# Machine-learning estimates (not simulated directly)

Formula	Theory	Gibbs free energy of grain boundary segregation [eV]
solid solution of germanium in palladium at a temperature of 650 K	ML-r2SCAN meta-GGA	-0.60
solid solution of bismuth in tungsten at a temperature of 850 K	ML-r2SCAN meta-GGA	-2.30
solid solution of manganese in aluminum at a temperature of 800 K	ML-r2SCAN meta-GGA	-0.09
solid solution of beryllium in gold at a temperature of 400 K	ML-r2SCAN meta-GGA	-0.52